However they are worded, all statements below give machine-learned estimates of the named method's results, not calculations or measurements. Some random noise has been added.

ML-estimated HSE06 | a pair of adjacent defects in Si comprising a single Sn atom replacing Si and Ni on a host lattice site (remark: all defects neutral) | defect-pair binding energy | 0.2 eV
ML-estimated r2SCAN | one Sn atom in place of a host Si atom at the buried interface of Cd-covered Si(111) (remark: an idealized interface) | bulk-to-interface segregation energy | -0.74 eV
With the ML-estimated r2SCAN+rVV10 functional, the relaxed work of separation (impurity left on the energetically preferred surface) for Nb(110) on Ta-ended CuAl2-type Ta2B(001) with F at an areal density of 6.0 nm^-2 between them (remark: this method has passed no lab check, and failed one on pairs that react) works out to 2.6 J/m2.
At the ML-estimated r2SCAN level, the relaxed separation work for the Ga(010)/CaTiO3(001) (orthorhombic perovskite structure) boundary decorated with O at 8.9 atoms per nm² (remark: not checked against measurements) is 1.4 J/m².
System: a defect pair in In0.5Ga0.5As, with In and Ga in alternate (001) planes (the real alloy is mostly random) with a vacancy left by a missing Ga atom next to one Co atom in an interstitial position; functional: ML-estimated HSE06; pair binding energy (neutral charge states, negative if unbound): about 2.93 eV.
The ML-estimated r2SCAN prediction for the interface segregation energy (referenced to the dopant inside the semiconductor, negative if the best interface site attracts it) of the V3Ge/SiGe(110) interface with an extra Hf atom between lattice sites (remark: an idealized interface) is -2.8 eV.
In ML-estimated r2SCAN, the segregation energy per dopant atom associated with the Bi/Si(001) interface with interstitial Nb (remark: an idealized interface) is -0.3 eV.
For reference, the ML-estimated r2SCAN+rVV10 relaxed separation energy per unit area for the Au(111)/rhombohedral trifluoride-type AlF3(01-12) stack with S impurities at 4.9e14 cm⁻² between the layers (remark: this method failed a lab check: a work of adhesion's change between two substrates) is 0.3 J/m².
At the ML-estimated r2SCAN level, the work of separation after relaxation for the interface between W(110) and orthorhombic perovskite-type LaScO3(100) containing 3.3e14 atoms/cm² of Mg (remark: not checked against measurements) is 1.0 J/m².
As for a single H atom replacing Si and an interstitial W atom on neighbouring sites in SiGe, ordered as zinc blende (the real alloy is random), the pair stabilization energy (energy saved by combining two neutral defects into a neutral complex) with ML-estimated HSE06 comes out at 1.73 eV.
For substitutional Bi sitting between the amorphous Al0.6Nd0.4O1.5 film and the Si(001) surface (remark: an idealized interface; a learned potential made the glass), ML-estimated r2SCAN gives the segregation energy (best interface site versus semiconductor bulk, negative values favour pile-up) as -0.41 eV.
In the case of Mg(0001) in contact with W-ended tungsten carbide-type WC(0001) across an interface containing 6.1e14 atoms/cm² of F (remark: this method has passed no lab check, and failed one on pairs that react), the relaxed work of adhesion from ML-estimated r2SCAN+rVV10 is 2.0 J/m².
ML-estimated r2SCAN | one Au atom in an interstitial position at the interface of Sb on SiGe(110) (remark: an idealized interface) | segregation energy (best interface site versus semiconductor bulk, negative values favour pile-up) | -2.68 eV
The predicted relaxed work of separation (cost per unit area of detaching the film, with the impurity on the more favourable face) for Ru(0001) deposited over 0.46 ML of C on B-ended aluminium diboride-type ZrB2(0001) (remark: this method has passed no lab check, and failed one on pairs that react), using ML-estimated r2SCAN+rVV10, is about 4.41 J/m2.
Our ML-estimated HSE06 estimate of the pair binding energy for the Pd interstitial and a single B atom replacing Ti in adjacent positions in the anatase TiO2 lattice (remark: all defects neutral) is 3.4 eV.
For a system consisting of the TiN(001)/ThO2(110) (fluorite structure) junction incorporating an amount of B equivalent to 0.16 ML (remark: this method failed a lab check: a work of adhesion's change between two substrates), the ML-estimated r2SCAN+rVV10 impurity-modified work of separation is about 1.5 J/m².
The interface segregation energy (referenced to the dopant inside the semiconductor, negative if the best interface site attracts it) obtained with ML-estimated r2SCAN for interstitial Zn at the interface of Ge(001) with an overlayer of Zn (hcp) (remark: an idealized interface) is -1.92 eV.
Based on ML-estimated HSE06, the binding energy (drop in energy from two distant neutral defects to one neutral pair) for a vacancy adjacent to substitutional Br in germanium is estimated at 2.5 eV.
